ML-r2SCAN with HSE06 band edges predicts that the C_N defect in Li3BN2 (space group P21/c) (remark: further charges may be stable) has a (+/0) charge transition level above the VBM of 0.71 eV.

ML-DFT-r2SCAN gives Ti7Mn8Ga (space group Pm-3m) a plasma frequency ωp of 3.93 eV.

ML-DFT-r2SCAN predicts that FeZn2Ti3Sr4N2 (space group Pm) has a K0 of 50.3 GPa.

ML-r2SCAN+rVV10 predicts that Fm-3m ZrO2(111) on F-43m BeS(110) (remark: this method failed a lab check) has an ideal work of separation of 1.21 J/m^2.